Ag1 Ir1 S2 (R-3m), (0001) facet, from the bulk band edges / ML-DFT-HSE06 / IP 4.8 eV
Al1 Zr1 (Cmcm), (112) facet / ML-DFT-r2SCAN / WF 4.0 eV
HfO2 (011) [Pbca]/ZnPtF6 (01-12) [R-3] heterointerface / ML-r2SCAN+rVV10 with HSE06 band edges / valence band offset Ev(HfO2) − Ev(ZnPtF6) 1.1 eV
Ho1 Li1 Se2 (P212121) / ML-DFT-r2SCAN / G-modulus 29 GPa
Au4 Ga3 In1 Y2 (P1) / ML-DFT-r2SCAN / E_form -0.6 eV/atom
Ag1 Ga1 Hg1 La1 S6 Sb1 (P21) / ML-r2SCAN+rVV10 and HSE06 / static dielectric constant ε0 16
Mg1 Tb2 Zr2 (P-3m1) / ML-DFT-r2SCAN / plasma frequency ωp 2.8 eV
I2 Zn1 (P-3m1) / ML-rev-vdW-DF2 / predicted bandgap 2.0 eV
AgZnO2 (C2/m) / ML-DFT-PBEsol / G-modulus 32 GPa
NaCu2NbS4 (Ama2) / ML-DFT-r2SCAN / optical permittivity ε_opt 5.0
Cd1 Hg1 Sc4 Se8 (Fd-3m), (311) facet / an ML model of the study of adsorption in HSE06+D4 (starting from r2SCAN's structures) / energy of adsorption of hydrogen from D4-corrected HSE06 0.1 eV
Ca3 O12 Te2 Zn3 (Ia-3d), Sb on the Te site (Sb_Te), in the growth that favours it most / ML-r2SCAN with HSE06 band edges (remark: further charges may be stable) / formation energy with the Fermi level at midgap 0.4 eV